compound, symmetry, case, functional, remark, result
MoO3, R-3c, -, ML-HSE06, -, ε_inf 7.74
rhombohedral Ba2SeO, #166, substitutional N impurity at the O site, ML-r²SCAN+rVV10 with HSE06 band edges, further charges may be stable, charge-state transition level (0/-) referenced to the VBM 1.85 eV
(1 0 4)-oriented PbFCl-type NdSF surface, -, -, ML-r2SCAN, 4f levels left out, ionization potential (IP) 5.59 eV
a-B0.34C0.23N0.43 (mass density 2.477 g cm⁻³), -, -, ML-r²SCAN+rVV10, a learned potential made the glass, ΔEf -0.58 eV per atom